Surrogate-model predictions

estimated r²SCAN+rVV10 run on CoAl(110) on LiF(110) (rock salt structure) (remark: this method failed a lab check: a work of adhesion's change between two substrates) finished: reversible work per unit area to separate the interface into two free surfaces = 0.7 J/m²